According to ML-hybrid DFT (HSE06), Ca3RhSe6 [R3] has an estimated bandgap energy of 0.33 eV.
At the ML-GW (G₀W₀@r²SCAN) level, InMoN3 [R3c] shows an estimated bandgap energy of 1.78 eV.
According to ML-hybrid DFT (HSE06), CdTc2O8 [P-3m1] has an estimated bandgap energy of 4.79 eV.
According to ML-hybrid DFT (HSE06), GeSiS3 [P2_1/c] has an estimated bandgap energy of 2.85 eV.
At the ML-hybrid DFT (HSE06) level, La7CrGa3N3 [Cmmm] shows an estimated bandgap energy of 0.00 eV.
At the ML-hybrid DFT (HSE06) level, SrBa2AsBr3 [P4/mmm] shows an estimated bandgap energy of 1.71 eV.
According to ML-hybrid DFT (HSE06), Ag3TaSe2Te2 [Pmn2_1] has an estimated bandgap energy of 1.86 eV.
At the ML-HSEsol level, Tl3Zn8BiO12 [P-31m] shows an estimated bandgap energy of 1.64 eV.
At the ML-hybrid DFT (HSE06) level, Ca(H2Se)(SeH)2 [P-3m1] shows an estimated bandgap energy of 4.00 eV.
At the ML-hybrid DFT (HSE06) level, C16H10Cl2N2 [P2_1/c] shows an estimated bandgap energy of 3.07 eV.
At the ML-hybrid DFT (HSE06) level, Tl2HgS2 [C2/m] shows an estimated bandgap energy of 1.54 eV.
According to ML-G0W0 with spin-orbit coupling, La4Si3B2C3S6 [R3m] has an estimated bandgap energy of 1.34 eV.
At the ML-HSE06+D3 level, ClCa [Cmcm] shows an estimated bandgap energy of 0.00 eV.
At the ML-hybrid DFT (HSE06) level, MgZrN2 [R3m] shows an estimated bandgap energy of 2.36 eV.
According to ML-hybrid DFT (HSE06), CuGePS [Pca2_1] has an estimated bandgap energy of 1.32 eV.
At the ML-hybrid DFT (HSE06) level, BeSeO4·4H2O [Cmce] shows an estimated bandgap energy of 6.38 eV.
At the ML-hybrid DFT (HSE06) level, NiZrSnO6 [Pna2_1] shows an estimated bandgap energy of 2.26 eV.
According to ML-hybrid DFT (HSE06), Ca3Cd3As3H3Se10S5 [P2_1] has an estimated bandgap energy of 2.52 eV.
According to ML-hybrid DFT (HSE06), ordered Bi2Te2.5S0.5 [Cm] has an estimated bandgap energy of 0.72 eV.
According to ML-hybrid DFT (HSE06), Na3Ga3GeSe4S4 [P3_2] has an estimated bandgap energy of 3.06 eV.
According to ML-DD-RSH-CAM with spin-orbit coupling, Li3AlP2 [Cmce] has an estimated bandgap energy of 2.46 eV.
At the ML-DD-RSH-CAM with spin-orbit coupling level, Ag3ScS3 [R3c] shows an estimated bandgap energy of 2.21 eV.
According to ML-hybrid DFT (HSE06), Li3Co3B2O9 [R-3c] has an estimated bandgap energy of 3.88 eV.
According to ML-G0W0 with spin-orbit coupling, Cs2SnTe3 [Cmce] has an estimated bandgap energy of 2.18 eV.
At the ML-hybrid DFT (HSE06) level, Sb16Se7 [I-43m] shows an estimated bandgap energy of 0.94 eV.
At the ML-hybrid DFT (HSE06) level, SrLa6Ga4Te5 [P3m1] shows an estimated bandgap energy of 0.00 eV.
According to ML-HSE06+D3, Tl2CaSe2 [Ibam] has an estimated bandgap energy of 1.64 eV.
According to ML-hybrid DFT (HSE06), La2FeTe4 [P-1] has an estimated bandgap energy of 1.15 eV.
At the ML-hybrid DFT (HSE06) level, Ra2PdUO6 [Fm-3m] shows an estimated bandgap energy of 2.82 eV.
At the ML-hybrid DFT (HSE06) level, LaBi3O4Cl4 [Amm2] shows an estimated bandgap energy of 3.72 eV.
At the ML-hybrid DFT (HSE06) level, Y2AsN [Pnma] shows an estimated bandgap energy of 0.63 eV.
According to ML-HSE06+D3, Zn2BeTe3 [Cmc2_1] has an estimated bandgap energy of 2.79 eV.